Machine-learning estimates, not calculations

α-quartz SiO2 in P3221, Fe on Si's site next to Te on O's site by ML-HSE06 (remark: shallow levels aren't counted) => transition level above valence band (+3/+2) 0.2 eV
zinc-blende GaP in F-43m, Ag on Ga's site next to Zn on Ga's site by estimated HSE06 => binding energy (positive if they attract) (Ag_Ga(-2) + Zn_Ga(-1) → Ag_Ga–Zn_Ga(-3)) -0.67 eV
orthorhombic HfO2 in Pca2_1, No. 29, pair made of a Si-for-O substitution and a N-for-O substitution by ML-predicted HSE06 => binding energy (positive if they attract) (N_O(-1) + Si_O(+4) → N_O–Si_O(+3)) 2.55 eV
rutile SnO2, diffusion of interstitial C, charge state -2 by ML-r²SCAN => migration barrier 1.56 eV